Machine-learning estimates, not calculations

With surrogate HSE06, we obtain for a sodium–fluorine defect pair (Na(Hf)–F(i)) in monoclinic HfO2 in P21/c (remark: shallow levels aren't counted) a charge-state transition level (4−/2−) referenced to the VBM of 2.45 eV. Calculations on a selenium–cobalt defect pair (Se(O)–Co(i)) in OZn with ML-predicted HSE06 yield an E_bind for (Se(O)-Co(i))⁺ formed from Se(O)⁰ + Co(i)⁺ (isolated defects minus complex) of 0.08 eV. Calculations on a tantalum–tungsten defect pair (TaGe–WGe) in rutile GeO2 in P42/mnm with ML-predicted HSE06 (remark: shallow levels aren't counted) yield a charge-state transition level (+/2+) referenced to the VBM of 2.76 eV. Calculations on a vacancy–lithium defect pair (V(N)–Li(i)) in GaN with ML-estimated HSE06 yield an E_bind for Fermi energy at the valence band edge (isolated defects minus complex) of -1.05 eV.